Machine-learning estimates, not calculations

- polar orthorhombic HfO2, B on Hf's site next to Sr on Hf's site: ML-estimated HSE06 (remark: shallow levels aren't counted) thermodynamic -1/-3 level above the valence band 1.92 eV
- cubic Y2O3 (Ia-3), Co_i-O_i complex: ML-HSE06 defect-pair binding energy for Co_i(+3) + O_i(0) → Co_i–O_i(+3) 0.37 eV
- SiC (P63mc), interstitially diffusing As [-1], 4H: estimated HSE06 migration energy 1.95 eV
- zinc-blende GaAs, C atom at an interstitial site beside Be at a Ga site: ML-HSE06 binding energy (positive if they attract) (Be_Ga(-1) + C_i(+1) → Be_Ga–C_i(0)) 0.96 eV
- alpha-BeO, Hf on Be's site next to Zr on Be's site: ML-estimated HSE06 (remark: shallow levels aren't counted) thermodynamic charge transition level (+2/+1) from the valence band 6.03 eV
- rutile GeO2, Y atom occupying a Ge site paired with a F_i interstitial: ML-HSE06 (remark: shallow levels aren't counted) transition level for -1/-2 relative to the VBM 1.59 eV
- zinc-blende ZnSe, complex of a Ba atom occupying a Zn site and a Sn_Zn substitution: ML-estimated HSE06 binding energy evaluated at mid-gap 0.1 eV
- wurtzite GaN, interstitial Zr atom in charge state +3: ML-HSE06 energy barrier for diffusion (excluding formation) 1.72 eV
- alpha-Al2O3, Fe_Al-Mn_Al pair: ML-HSE06 (remark: shallow levels aren't counted) depth of the -1/-2 level below the CBM 3.23 eV
- C (Fd-3m), lutetium migration by the interstitial mechanism, diamond-cubic, charge +1: ML-predicted HSE06 migration barrier 3.22 eV
- fluorite CaF2, Si on the F site paired with Zn substituting for Ca: surrogate HSE06 (remark: shallow levels aren't counted) +3/+1 level relative to the VBM 4.27 eV
- zircon-type ZrSiO4, Nb atom occupying a Si site paired with a C atom at an interstitial site: surrogate HSE06 (remark: shallow levels aren't counted) thermodynamic +1/0 level above the valence band 3.82 eV
- c-Si, single Ge atom replacing Si adjacent to the Ni_i defect: surrogate HSE06 binding energy when E_F lies at the valence band's top -0.07 eV
- Hf0.5Zr0.5O2 in hafnia's polar orthorhombic form, with Hf and Zr in alternate (001) planes, N occupying one O site and Y substituting for Zr on neighbouring sites: ML-predicted HSE06 binding energy of the neutral pair 1.52 eV
- hexagonal BN, Ge in place of one B atom next to an O atom occupying a N site: surrogate HSE06 (remark: shallow levels aren't counted) 0/-2 ionization level above the VBM 5.4 eV
- LaAlO3 (R-3c), interstitial Zr diffusion, rhombohedral, charge +4: surrogate HSE06 long-range migration barrier 2.28 eV
- zinc-blende CdTe, nearest-neighbor pair of interstitial Mn and a Cr_i interstitial: surrogate HSE06 association energy for Cr_i(+1) + Mn_i(+2) → Cr_i–Mn_i(+3) -0.21 eV
- rock-salt MgO, interstitial C directly beside a single H interstitial: ML-estimated HSE06 (remark: shallow levels aren't counted) ε(+2/+1) − E_V 2.12 eV
- bixbyite Sc2O3, strontium replacing a scandium atom paired with a Fe_i interstitial: ML-predicted HSE06 (remark: shallow levels aren't counted) energy of the +3/+2 transition above the valence band top 0.09 eV
- monoclinic Ga2O3, Al in place of one Ga atom paired with W in place of one Ga atom: ML-HSE06 binding energy for E_F pinned at the conduction band's bottom -0.04 eV
- sinoite (Si2N2O), F on O's site next to La on Si's site: ML-estimated HSE06 complex binding energy, F_O(+1) + La_Si(+1) → F_O–La_Si(+2) 0.77 eV
- bulk 2H-MoS2, Y occupying one Mo site directly beside substitutional Mg on the Mo site: ML-HSE06 reaction energy gain for Mg_Mo(-1) + Y_Mo(-1) → Mg_Mo–Y_Mo(-2) 0.62 eV
- zinc-blende InP, Au_int^+1: ML-estimated r2SCAN migration barrier 0.67 eV
- alpha-quartz SiO2, single B atom replacing Si immediately neighbouring a single Hf atom replacing Si: surrogate HSE06 energy lowering upon pairing, B_Si(+1) + Hf_Si(0) → B_Si–Hf_Si(+1) 0.59 eV
- YOF (R-3m), N migration by the interstitial mechanism, rhombohedral, charge -1: ML-predicted r2SCAN activation energy for migration 1.77 eV
- bixbyite In2O3, nearest-neighbor pair of a Mo_In substitution and Mo in place of one In atom: ML-HSE06 (remark: shallow levels aren't counted) charge transition level (+4/+3) below the conduction band minimum 1.01 eV
- fcc Pt, vacancy-assisted La on Pt sites (with V_Pt): ML-r2SCAN rate-limiting migration barrier 1.97 eV
- In0.5Ga0.5As, with In and Ga in alternate (001) planes (the real alloy is mostly random), S_As-Y_Ga pair: ML-predicted HSE06 binding energy (positive if they attract) (between neutral defects) 0.29 eV
- diamond-cubic Ge (Fd-3m), complex of an interstitial Li atom and a single Na interstitial at nearest-neighbour separation: estimated HSE06 (remark: shallow levels aren't counted) ε(+2/0) − E_V 0.62 eV
- crystalline InGaZnO4, with Ga and Zn ordered in rows, Al on In's site next to Hf on In's site: ML-predicted HSE06 binding energy (Fermi level at the conduction band's bottom) 0.09 eV
- ceria (CeO2), F_O-V_O complex: surrogate HSE06 binding energy (attraction positive) for F_O(+1) + v_O(+2) → F_O–v_O(+3) -0.22 eV
- wurtzite AlN (P63mc), As in place of one N atom next to W substituting for Al: ML-estimated HSE06 binding energy of the 0 complex 0.95 eV